Every entry in this file is a machine-learned estimate of what the listed functional would return, not a calculated or measured result. Some random noise has been added.

For the defect binding energy (pair and separate parts all uncharged, positive means bound) for a substitutional Cu atom with Ga substituting for C as its nearest neighbour in C (Fd-3m), the estimated HSE06 value is 1.03 eV.
For substitutional Sr on the Ge site adjacent to the C interstitial in quartz-type GeO2, the binding energy (neutral pair relative to its separate neutral parts, positive if bound) expected from estimated HSE06 is 3.8 eV.
When aluminium diboride-type YB2(10-11) covered first with F at 6.3 atoms per nm² and then with RuAl(110) (remark: this method has passed no lab check, and failed one on pairs that react) is treated with estimated r2SCAN+rVV10, the interfacial work of separation is 1.1 J/m2.
The entry for the Cr interstitial bound to the dopant-decorated vacancy Ga3V in Ge (remark: all defects neutral) records the estimated HSE06 incremental interstitial binding energy as 2.3 eV.
